Rough figures, taken from calculations and perturbed at random

compound, space group, case, theory, remark, result
corundum (Al2O3), -, C on O's site next to Y on Al's site, approximate HSE06, the host may rearrange around C_O–Y_Al(+2), thermodynamic +3/+2 level above the valence band 2.5 eV
monoclinic HfO2, P21/c, single W atom replacing Hf with La occupying one Hf site as its nearest neighbour, approximate HSE06, -, -1/-2 thermodynamic level (from VBM) 5.06 eV
sinoite (Si2N2O), -, Si vacancy, approximate HSE06, a lower state of v_Si(+1) may be missing; v_Si can rearrange into a lower defect, (+1/0) level measured from the valence band maximum 1.52 eV
bixbyite Sc2O3, -, F atom occupying an O site, approximate HSE06, -, +1/0 thermodynamic level (from VBM) 5.42 eV
"Hf0.5Zr0.5O2 in hafnia's polar orthorhombic form, with Hf and Zr in alternate (001) planes", -, substitutional N on the O site as a nearest neighbour of the C-on-O substitution, approximate HSE06, a level of C_O–N_O may be missing, thermodynamic +1/0 level above the valence band 3.66 eV
β-Ga2O3, -, nearest-neighbour configuration of the S-on-O substitution and the Ge_Ga substitutional defect, approximate HSE06, Ge_Ga–S_O(+5) may not be converged; the host may rearrange around Ge_Ga–S_O(+5), transition level above valence band (+5/+3) 1.14 eV
wurtzite AlN, -, Si on Al's site next to a vacancy of N, approximate HSE06, -, thermodynamic 0/-1 level above the valence band 4.91 eV
diamond cubic Si, Fd-3m, Ga on Si's site next to interstitial C, approximate HSE06, -, location of ε(0/-1) above the valence band edge 0.73 eV
rock-salt MgO, -, Na at a site normally held by Mg next to the H interstitial, approximate HSE06, -, 0/-2 level relative to the VBM 5.9 eV
wurtzite BeO, -, V_Be defect directly beside the B_Be substitutional defect, approximate HSE06, -, E(+2/+1) − E_VBM 0.25 eV
hafnon (HfSiO4), -, first-neighbour pair formed by a single Si atom replacing Hf and the P-on-Si substitution, approximate HSE06, -, E(+1/0) − E_VBM 5.6 eV
bixbyite In2O3, -, vacant In site directly beside one F atom in an interstitial position, approximate HSE06, v_In–F_i(-2) can rearrange into a lower defect; the host may rearrange around v_In–F_i(-2); v_In–F_i(-4) may not be converged; v_In–F_i can rearrange into a lower defect; at or just beyond a band edge in HSE06, E(-2/-4) − E_VBM 2.74 eV
wurtzite GaN, -, Zn substituting for Ga with the Ca_Ga substitutional defect as its nearest neighbour, approximate HSE06, -, -1/-2 ionization level above the VBM 1.37 eV
hexagonal La2O3, P-3m1, complex of Hf at a La site and substitutional Sr on the La sublattice, approximate HSE06, -, location of ε(+1/0) above the valence band edge 0.67 eV
InGaZnO4, P2/m, "Al on Zn's site next to a vacancy of O, an ordered alloy", approximate HSE06, -, transition level above valence band (+3/+1) 1.58 eV
germanium, -, nitrogen replacing a germanium atom, approximate HSE06, -, ε(0/-1) − E_V 0.64 eV
CaF2, Fm-3m, substitutional Y on the Ca site as a nearest neighbour of the H interstitial, approximate HSE06, the host may rearrange around Y_Ca–H_i(-1); the host may rearrange around Y_Ca–H_i(-2), "-1/-2 level, VBM-referenced 9.46 eV"
α-quartz SiO2, -, one Cu atom in an interstitial position in the first coordination shell of S occupying one O site, approximate HSE06, S_O–Cu_i(+2) is lower with its parts further apart, thermodynamic charge transition level (+2/+1) from the valence band 1.24 eV
monoclinic ZrO2, -, 1NN complex of one C atom in place of a host O atom with a single C atom replacing O, approximate HSE06, a level of C_O–C_O may be missing, position of the +2/+1 level above the VBM 3.35 eV
β-Si3N4, P63/m, nearest-neighbour configuration of a single Al atom replacing Si and Ge substituting for Si, approximate HSE06, Al_Si–Ge_Si(-3) has rearranged away from the named sites; some electrons of Al_Si–Ge_Si(-3) may be the host's own, (-1/-3) level measured from the valence band maximum 5.06 eV
zinc-blende CdTe, -, single Cl atom replacing Te as a nearest neighbour of a vacancy left by a missing Te atom, approximate HSE06, the host may rearrange around Cl_Te–v_Te(+1); the host may rearrange around Cl_Te–v_Te(-1), transition level for +1/-1 relative to the VBM 0.74 eV
zircon (ZrSiO4), -, substitutional F on the O site as a nearest neighbour of a single F atom replacing O, approximate HSE06, F_O–F_O(0) has rearranged away from the named sites; the host may rearrange around F_O–F_O(0), transition level above valence band (+2/0) 5.04 eV
alpha-quartz GeO2, P3121, V_Ge-H_i complex, approximate HSE06, v_Ge–H_i(+1) can rearrange into a lower defect; v_Ge–H_i can rearrange into a lower defect, transition level above valence band (+1/0) 2.73 eV
tetragonal SrTiO3, I4/mcm, niobium on the titanium site next to a V_Ti vacancy, approximate HSE06, "sensitive to the host's soft mode; the perfect host can distort, which the reference lacks; the host may rearrange around Nb_Ti–v_Ti(+1); Nb_Ti–v_Ti can rearrange into a lower defect", transition level for +1/-3 relative to the VBM 1.43 eV